interface of AlAs1−xSbx (x = 0.25) with In0.4375Al0.5625As0.875Sb0.125 on a (001) InP substrate | ML-HSE06 + spin-orbit coupling (remark: this method failed a lab check) | conduction band offset Ec(In0.4375Al0.5625As0.875Sb0.125) − Ec(AlAs0.75Sb0.25) -0.14 eV
In0.5625Ga0.4375As/In0.625Ga0.375As0.125P0.875 on AlAs0.6875Sb0.3125(001) | ML-HSE06 + spin-orbit coupling (remark: this method failed a lab check) | conduction band offset Ec(In0.625Ga0.375As0.125P0.875) − Ec(In0.5625Ga0.4375As) 0.38 eV
interface of AlxGa1−xSb (x = 0.8125) with In0.1875Al0.8125As0.8125Sb0.1875 on a (001) InP substrate | ML-HSE06 + spin-orbit coupling (remark: this method failed a lab check) | conduction band offset Ec(In0.1875Al0.8125As0.8125Sb0.1875) − Ec(Al0.8125Ga0.1875Sb) -0.04 eV
In0.375Ga0.625As0.8125Sb0.1875/In0.75Al0.25P on InP(001) | ML-HSE06 + spin-orbit coupling (remark: this method failed a lab check) | conduction band offset Ec(In0.75Al0.25P) − Ec(In0.375Ga0.625As0.8125Sb0.1875) 0.56 eV
In0.25Ga0.75As/Al0.75Ga0.25As on In0.625Al0.375As(001) | ML-HSE06 + spin-orbit coupling (remark: this method failed a lab check) | conduction band offset Ec(Al0.75Ga0.25As) − Ec(In0.25Ga0.75As) 0.66 eV
interface of InxGa1−xAs (x = 0.5625) with In0.25Al0.5625Ga0.1875As0.3125Sb0.6875 on a (001) InP substrate | ML-HSE06 + spin-orbit coupling (remark: this method failed a lab check) | conduction band offset Ec(In0.25Al0.5625Ga0.1875As0.3125Sb0.6875) − Ec(In0.5625Ga0.4375As) 0.99 eV
interface of GaAs with Si1−xGex (x = 0.40625) on a (110) Ge substrate | ML-HSE06 + spin-orbit coupling (remark: this method failed a lab check) | conduction band offset Ec(Si0.59375Ge0.40625) − Ec(GaAs) -0.19 eV
interface of Sn with ZnxCd1−xSe (x = 0.5625) on a (110) Si substrate | ML-HSE06 + spin-orbit coupling (remark: this method failed a lab check) | conduction band offset Ec(Zn0.5625Cd0.4375Se) − Ec(Sn) 0.07 eV
interface of In0.125Al0.0625Ga0.8125As with InxGa1−xAs (x = 0.125) on a (001) GaSb substrate | ML-HSE06 + spin-orbit coupling (remark: this method failed a lab check) | conduction band offset Ec(In0.125Ga0.875As) − Ec(In0.125Al0.0625Ga0.8125As) -0.05 eV
In0.0625Al0.5625Ga0.375As/Zn0.75Mg0.25Se0.1875Te0.8125 on ZnTe(001) | ML-HSE06 + spin-orbit coupling (remark: this method failed a lab check) | conduction band offset Ec(Zn0.75Mg0.25Se0.1875Te0.8125) − Ec(In0.0625Al0.5625Ga0.375As) 0.55 eV
interface of ZnSe1−xTex (x = 0.8125) with Zn0.1875Mg0.8125S0.3125Se0.6875 on a (001) InP substrate | ML-HSE06 + spin-orbit coupling (remark: this method failed a lab check) | conduction band offset Ec(Zn0.1875Mg0.8125S0.3125Se0.6875) − Ec(ZnSe0.1875Te0.8125) -0.25 eV
In0.8125Ga0.1875As/In0.25Al0.5625Ga0.1875As0.4375Sb0.5625 on In0.0625Ga0.9375Sb(001) | ML-HSE06 + spin-orbit coupling (remark: this method failed a lab check) | conduction band offset Ec(In0.25Al0.5625Ga0.1875As0.4375Sb0.5625) − Ec(In0.8125Ga0.1875As) 0.99 eV
Cd0.3125Mg0.6875Te/AlP on Cd0.3125Mg0.6875S0.1875Te0.8125(001) | ML-HSE06 + spin-orbit coupling (remark: this method failed a lab check) | conduction band offset Ec(AlP) − Ec(Cd0.3125Mg0.6875Te) -1.12 eV
interface of InxAl1−xSb (x = 0.0625) with AlSb on a (110) GaSb substrate | ML-HSE06 + spin-orbit coupling (remark: this method failed a lab check) | conduction band offset Ec(AlSb) − Ec(In0.0625Al0.9375Sb) 0.02 eV
interface of InxAl1−xAs (x = 0.4375) with In0.625Al0.3125Ga0.0625As on a (001) In0.375Al0.625As substrate | ML-HSE06 + spin-orbit coupling (remark: this method failed a lab check) | conduction band offset Ec(In0.625Al0.3125Ga0.0625As) − Ec(In0.4375Al0.5625As) -0.36 eV
interface of InxAl1−xAs (x = 0.6875) with GaAs1−xSbx (x = 0.375) on a (001) GaP0.0625Sb0.9375 substrate | ML-HSE06 + spin-orbit coupling (remark: this method failed a lab check) | conduction band offset Ec(GaAs0.625Sb0.375) − Ec(In0.6875Al0.3125As) -0.02 eV
interface of In0.6875Ga0.3125As0.4375P0.5625 with InAs1−xPx (x = 0.8125) on a (001) InP substrate | ML-HSE06 + spin-orbit coupling (remark: this method failed a lab check) | conduction band offset Ec(InAs0.1875P0.8125) − Ec(In0.6875Ga0.3125As0.4375P0.5625) 0.05 eV
AlAs0.25Sb0.75/GaAs on GaAs(001) | ML-HSE06 + spin-orbit coupling (remark: this method failed a lab check) | conduction band offset Ec(GaAs) − Ec(AlAs0.25Sb0.75) 0.03 eV
interface of InxGa1−xP (x = 0.9375) with AlxGa1−xSb (x = 0.375) on a (001) InP substrate | ML-HSE06 + spin-orbit coupling (remark: this method failed a lab check) | conduction band offset Ec(Al0.375Ga0.625Sb) − Ec(In0.9375Ga0.0625P) 0.60 eV
In0.25Al0.6875Ga0.0625As0.4375P0.5625/AlAs0.25P0.75 on GaAs(001) | ML-HSE06 + spin-orbit coupling (remark: this method failed a lab check) | conduction band offset Ec(AlAs0.25P0.75) − Ec(In0.25Al0.6875Ga0.0625As0.4375P0.5625) -0.33 eV
interface of InxGa1−xAs (x = 0.6875) with InxAl1−xAs (x = 0.1875) on a (001) InAs substrate | ML-HSE06 + spin-orbit coupling (remark: this method failed a lab check) | conduction band offset Ec(In0.1875Al0.8125As) − Ec(In0.6875Ga0.3125As) 0.92 eV
In0.25Al0.75N/In0.25Ga0.75N on GaN(0001) | ML-HSE06 + spin-orbit coupling (remark: this method failed a lab check) | conduction band offset Ec(In0.25Ga0.75N) − Ec(In0.25Al0.75N) -0.74 eV
interface of Si with Si1−xGex (x = 0.28125) on a (110) GaAs substrate | ML-HSE06 + spin-orbit coupling (remark: this method failed a lab check) | conduction band offset Ec(Si0.71875Ge0.28125) − Ec(Si) 0.17 eV
Zn0.8125Mg0.1875Se/Al0.5Ga0.5As0.5625Sb0.4375 on In0.875Al0.125As(001) | ML-HSE06 + spin-orbit coupling (remark: this method failed a lab check) | conduction band offset Ec(Al0.5Ga0.5As0.5625Sb0.4375) − Ec(Zn0.8125Mg0.1875Se) 0.30 eV